Rough figures, taken from calculations and perturbed at random

compound  space group  system  theory  remark  Ec − ε(6+/5+) [eV]
monoclinic HfO2  P21/c  S on O's site next to interstitial F  approximate hybrid DFT (HSE06)  S_O–F_i(+6) can rearrange into a lower defect; S_O–F_i(+6) may not be converged; S_O–F_i(+5) can rearrange into a lower defect; the host may rearrange around S_O–F_i(+5); S_O–F_i(+5) may not be converged; S_O–F_i can rearrange into a lower defect  5.88